According to ML-DFT-HSE06, C5H4CuN2O4 (space group P21/c) has a predicted bandgap energy of 3.79 eV.

According to ML-r2SCAN+rVV10, MgBe3S4 (space group Pmn21) has a predicted bandgap energy of 4.19 eV.

At the ML-r2SCAN+rVV10 and HSE06 level, BeBr2 (space group P42/nmc) shows a static relative permittivity of 4.87.

According to ML-r2SCAN with HSE06 band edges, interstitial F in IrSbS (space group Pbca) (in the growth that favours it most) (remark: further charges may be stable) has an E_form (EF at midgap) of 2.12 eV.

At the ML-DFT-r2SCAN level, the (010) surface of GdRhGa2 (space group Cmcm) shows an electron work function of 3.01 eV.

At the ML-r2SCAN with HSE06 band edges level, a PtCoO2 contact on O-terminated diamond(100) (remark: this method failed a lab check) shows a barrier height ΦBn of 3.08 eV.

According to ML-r2SCAN with hybrid band edges, the MoTe2 monolayer–Tb2O3 interface (remark: a learned potential made the glass; this method failed a lab check; 4f levels left out) has a conduction band discontinuity (Tb2O3 relative to MoTe2) of 2.65 eV.

At the ML-r2SCAN+rVV10 level, Ga2MnTeSe3 (space group P1) (T/K = 300) shows a lattice thermal conductivity κl in the absence of isotopic disorder of 5.6 W/m-K.

At the ML-HSE06 + SOC level, the Al0.375Ga0.625As0.75P0.25/MgS1−xSex (x = 0.0625) heterojunction, (001) orientation, at the in-plane lattice constant of In0.25Ga0.75P (remark: this method failed a lab check) shows a conduction band offset ΔEc (positive if lower in Al0.375Ga0.625As0.75P0.25) of 0.06 eV.

According to ML-DFT-r2SCAN, a dilute Co solute in Al (space group Fm-3m) has a solution energy relative to the elemental solute of -0.71 eV.

At the ML-DFT-r2SCAN level, HfCeSi (space group Imm2) shows a formation enthalpy of -0.56 eV per atom.

At the ML-r2SCAN+rVV10 level, h-BN monolayer contacted by Ru(11-20) shows a work per unit area to rigidly separate the interface of 1.19 J/m^2.

At the ML-r2SCAN with HSE06's shift level, glassy Ga–Ge–Te–Se (20 at.% Ga, 45 at.% Ge, 23 at.% Te and 12 at.% Se) (remark: a learned potential made the glass; this method failed a lab check) shows a predicted Tauc optical gap of 0.65 eV.

At the ML-DFT-r2SCAN level, Rh4In11ThLa2 (space group P1) shows an electron-phonon resistivity at 300 K of 58 μΩ cm.

According to ML-r2SCAN, quasi-harmonic to first order, ordered Sn0.6Ge0.4 (space group R-3m) has a mean linear thermal expansion coefficient at 300 K from r2SCAN of 10.3 10⁻⁶/K.

According to ML-DFT-r2SCAN, Mn and Si on each other's sites in CaMn2Si (space group P63/mmc) (charge: 0) has an energy required to interchange two atoms on nearby lattice sites of 1.61 eV.

According to ML-DFT-r2SCAN, SrIrGa (space group C2/m) has an electron-phonon resistivity at 300 K of 40.1 μΩ cm.

According to ML-r2SCAN+rVV10 with HSE06 band edges, Im-3m Fe(110) on Ia-3 In2O3(100) (remark: this method failed a lab check) has a barrier height ΦBn of -0.26 eV.

At the ML-r2SCAN+rVV10 level, the (011) facet of SnLi2CaSe4 (space group I222) shows a surface energy σ of 0.41 J/m^2.

At the ML-DFT-r2SCAN level, LaSbO3 (space group R3m) shows a mean linear CTE at 300 K of 4.1 10⁻⁶/K.

According to ML-DFT-r2SCAN, In15PO24 (space group C2) has a predicted bandgap energy of 0.00 eV.

At the ML-DD-RSH-CAM level, arsenic-site silicon (Si(As)) in PtAs2 (space group Pa-3) (remark: further charges may be stable) shows an acceptor level (0/1-) above Ev of 0.00 eV.

At the ML-r2SCAN+rVV10 with HSE06 band edges level, Pca21 HfO2(210) on I-42d CuAlSe2(110) shows a valence band offset ΔEv (positive if lower in CuAlSe2) of -3.24 eV.

According to ML-DFT-HSE06, Hf4La12Rb9Fr3O32 (space group R-3m) has a predicted bandgap energy of 4.25 eV.

At the ML-DFT-r2SCAN level, Np3BiCs2O12 (space group P-3c1) shows a formation enthalpy of -2.58 eV per atom.

According to ML-DFT-r2SCAN, melt-quenched amorphous Ni–W–Ca–Si (43 at.% Ni, 16 at.% W, 12 at.% Ca and 29 at.% Si) (remark: a learned potential made the glass) has a formation energy per atom (E_form) of -0.21 eV per atom.

According to ML-r2SCAN+rVV10, MgV2SiTe4 (space group I-42m) has a hole mass of 2.18 m₀.

According to ML-DFT-r2SCAN, the (010) facet of Cu2CaO2 (space group Pnma) has an ionisation energy of 4.01 eV.

At the ML-DFT-r2SCAN level, Pt2Ni3Te (space group P4/nmm) shows a bulk modulus of 68 GPa.

At the ML model of a learned potential level, glassy Si-Sr-Ti-O-N (cation ratio Si:Sr:Ti = 49:38:13, N/(N+O) = 0.18) shows a mass density ρm of 3.50 g/cm³.

At the ML-DFT-PBEsol level, the (012) surface of TbPd2Ge (space group Pnma) shows an electron work function of 3.92 eV.

According to ML-r2SCAN+D4, the (010) facet of Ir2CoS5 (space group Pmn21) has a surface energy σ of 0.94 J/m^2.